Compound  Space group  System  Theory  Remark  Result
MgCu2Si5O14  No. 63  -  ML-r2SCAN  -  predicted band gap 1.4 eV
C4H14B5NO11  No. 2  -  ML-r2SCAN+rVV10  -  formation energy -1.3 eV/atom
ScPd3 on top of BAs(110)  -  -  ML-r2SCAN  -  interface energy 0.9 J/m²
single-layer SnO in contact with VSe2  -  -  ML-r2SCAN+rVV10 with HSE06 band edges  this method failed a lab check  electron barrier 2.8 eV
W2B on c-BN(001)  -  -  ML-r2SCAN  -  interface energy 4.5 J/m²
BaRa2Ti2O8  No. 129  -  ML-r2SCAN  -  hole mass 2.3 m_e
In0.25Al0.3125Ga0.4375N/Al0.125Ga0.875N on AlN(0001)  -  -  ML-HSE06 with spin–orbit coupling  this method failed a lab check  electron barrier from the first layer into the second 0.5 eV
B9H21P  No. 2  -  ML-HSE06  -  predicted band gap 6.5 eV
MnPaCuTe3  No. 11  -  ML-HSE06  -  predicted band gap 0.5 eV
GeHf3Se6  No. 176  -  ML-r2SCAN+rVV10  -  shear modulus 27 GPa
Ge3Sb2Se3  No. 148  -  ML-r2SCAN+rVV10  -  shear modulus 17 GPa
V2IrN(11-20) slab  No. 160  -  ML-r2SCAN  -  adsorption energy of F by r2SCAN -2.1 eV
YCrIrO6  P-31c  -  ML-r2SCAN+U  -  formation energy -2.2 eV/atom
LiSc2Te4  No. 26  -  ML-r2SCAN+rVV10  -  plasma frequency 2.6 eV
tetragonal BaS3(001) grown on tetragonal InGaAs2(100) [zincblende (110)]  -  -  ML-r2SCAN+rVV10 with HSE06 band edges  -  valence offset (film less substrate) -1.3 eV
NaMg26Se26At  Cm  (010) surface  ML-r2SCAN  -  surface energy 0.5 J/m2